Surrogate-model predictions

crystal & space group & system & functional & charge-conserving binding energy for C_Zr(0) + H_i(+1) → C_Zr–H_i(+1) [eV] \\
\hline
monoclinic ZrO2 & P21/c & extra H atom between lattice sites as a nearest neighbour of the C_Zr substitutional defect & estimated HSE06 & 1.32 \\